# Output of a DFT surrogate for real and hypothetical materials (not first-principles results)

| Formula | Space group | Case | Theory | Remark | Result |
|---|---|---|---|---|---|
| amorphous As15Sb33Ge9S43 | - | - | an ML model of a learned potential | - | density 4.22 g/cm³ |
| Tl₃W/a-Al₂O₃ stack, interfacial oxygen 7 nm⁻² | - | - | ML-DFT-r2SCAN | a learned potential made the glass; this method failed a lab check | effective work function 4.80 eV |
| monolayer MoS2 on Ta(110) | - | - | ML-r²SCAN+rVV10 | - | unrelaxed work of separation 2.43 J/m² |
| glassy Se₀.₆₄Si₀.₂₅Ge₀.₁₁ | - | - | ML-r²SCAN with HSE06's shift | a learned potential made the glass; this method failed a lab check | estimated Tauc gap 2.02 eV |
| Ba3TeO6 | I41/a | (101) surface, from the bulk band edges | ML-DFT-r2SCAN | - | ionization energy 4.07 eV |
| orthorhombic Li₂Y₃Zn₁₀Rh₈ | Immm, orthorhombic | - | ML-DFT-r2SCAN | - | formation energy -0.54 eV per atom |
| monoclinic BaRe₂GeTe₄(310) | C2/c, monoclinic | from the bulk band edges | ML-r²SCAN+rVV10 | - | ionization energy 4.32 eV |
| tetragonal Ba₁₀CaZr₃TiO₁₉ | P-4n2, tetragonal | - | ML-DFT-r2SCAN | - | hole mass 3.5 m_e |
| glassy Ti₀.₄₁Ta₀.₃₆Sc₀.₂₃O₂.₀₆ | - | - | an ML model of a learned potential | - | density 5.37 g/cm³ |
| glassy gallium boron oxynitride (Ga₀.₉₄B₀.₀₆O₁.₂₆₅N₀.₁₅₆) | - | - | ML-DFT-r2SCAN | a learned potential made the glass | static dielectric constant 11.1 |
| glassy silicon boron oxynitride (Si₀.₅B₀.₅O₀.₈₉₃N₀.₅₇₁) | - | - | ML-r²SCAN+rVV10 | a learned potential made the glass | formation energy -1.98 eV/atom |
| amorphous Si37Zr37Ta26 oxide | - | - | ML-DFT-r2SCAN | a learned potential made the glass | static dielectric constant 12.0 |